Estimated by a model fitted to DFT

SiC [F4̄3m], Fᵢ diffusion, 3C, 1+ charge state / ML-predicted r2SCAN / migration barrier 2.24 eV